Learned estimates of DFT results for real and hypothetical materials:

LaCu5V7 in Imm2; ML-r²SCAN; G: 48.8 GPa